Learned estimates of DFT results.

Crystal	Functional	Remark	Conduction-band edge of Hg0.25Cd0.125Mg0.625S above that of Ge [eV]
Ge/Hg0.25Cd0.125Mg0.625S on ZnSe(001)	ML-HSE06+SOC	this method failed a lab check	-0.2